Task: estimate the ML-r2SCAN result for Ti12Al3Sn (Pmmm).
Answer: phonon-limited resistivity at 300 K 100 μΩ cm

Task: estimate the ML-r2SCAN+rVV10 result for the (001) surface of BaBi2Nb2O9 (I4/mmm).
Answer: ionization energy 5.55 eV

Q: What does ML-r2SCAN+rVV10 give for CdCu3C6S8I13 (R3m)?
A: The mean electron effective mass is 2.9 m_e.

Task: estimate the ML-r2SCAN result for the Co host with Cl solute at T = 400 K.
Answer: free energy of segregation to grain boundaries -1.27 eV